{"formula": "P63/mmc BaNiO3(10-10) on F-43m AlP(110)", "xc": "ML-r2SCAN+rVV10 with HSE06 band edges", "valence-band offset (film minus the substrate) [eV]": -1.42}
{"formula": "(210) cubic TaSn2 surface", "sg": "Fd-3m", "xc": "ML-r2SCAN+rVV10", "surface formation energy [J/m2]": 1.15}
{"formula": "Te in Mo at 700 K", "xc": "ML-r2SCAN", "grain-boundary segregation free energy ΔG_seg [eV]": -1.34}
{"formula": "(023) orthorhombic Pa2IrSe5 surface", "sg": "Cmcm", "xc": "ML-r2SCAN+rVV10", "E_vac − EF [eV]": 4.75}
{"formula": "cubic Sc2Nb4Cu4RuSe", "sg": "F-43m", "xc": "ML-r2SCAN", "ħω_p [eV]": 1.95}
{"formula": "amorphous La40Ba32Ge18Si10 oxide", "xc": "ML-r2SCAN+rVV10", "remark": "a learned potential made the glass", "formation energy per atom [eV/atom]": -3.16}
{"formula": "triclinic GdGa2SbO6", "sg": "P-1", "xc": "ML-r2SCAN", "average electron effective mass [m0]": 1.13}
{"formula": "amorphous Al2O3–BaO (56.2 mol% Al2O3, 43.8 mol% BaO)", "xc": "ML-r2SCAN with HSE06's shift", "remark": "a learned potential made the glass; this method failed a lab check", "estimated Eg (Tauc) [eV]": 5.42}
{"formula": "Ga(010) in contact with MgCO3(10−14)", "xc": "ML-r2SCAN+rVV10", "remark": "this method failed a lab check", "work of separation (WoS) [J/m2]": 0.33}
{"formula": "(10-13) hexagonal Os3Ir surface", "sg": "P6_3/mmc", "xc": "ML-r2SCAN", "E_vac − EF [eV]": 5.14}
{"formula": "monoclinic Mg2TiSn", "sg": "P2_1/m", "xc": "ML-r2SCAN", "formation energy from the elements [eV/atom]": -0.16}
{"formula": "NaTlWF6", "sg": "P-31c", "case": "(11-23) surface, from the bulk band edges", "xc": "ML-r2SCAN+U", "ionization potential (IP) [eV]": 5.46}